According to ML-r²SCAN, triclinic Ca₄La₄Ni₃GeAu₄ (P1, no. 1) has a reflectivity at 450 nm of 49 %.

According to ML-r2SCAN+U shifted to the HSE06 gap, monoclinic gadolinium iron titanium oxide Gd₇Fe₃Ti₃O₂₁ (Cm, no. 8) has an optical absorption coefficient for vertical transitions at a wavelength of 589 nm of 0 per μm.